Estimated by a model fitted to DFT

1. α-Al2O3, substitutional Ge on the Al site as a nearest neighbour of the Mn-on-Al substitution: ML-estimated HSE06 (remark: shallow levels aren't counted) transition level for 0/-2 relative to the VBM 6.06 eV
2. diamond cubic Si, P_Si substitution paired with interstitial Mn: ML-predicted HSE06 (remark: shallow levels aren't counted) energy of the +1/0 transition above the valence band top 0.87 eV